# ML estimates for possibly hypothetical materials (not simulated directly)

compound	method	remark	predicted Tauc band gap [eV]
amorphous Ge15Sn7Te33Se45	ML-r2SCAN with HSE06's shift	a learned potential made the glass; this method failed a lab check	0.92
melt-quenched amorphous Se-As-Ge (37 at.% As and 7 at.% Ge, balance Se)	ML-r2SCAN with HSE06's shift	a learned potential made the glass; this method failed a lab check	1.58
melt-quenched amorphous hafnium niobium tantalum oxide (Hf0.49Nb0.39Ta0.12O2.255)	ML-r2SCAN with HSE06's shift	a learned potential made the glass; this method failed a lab check	4.35
melt-quenched amorphous (Al0.81La0.19)2O3	ML-r2SCAN with HSE06's shift	a learned potential made the glass; this method failed a lab check	6.22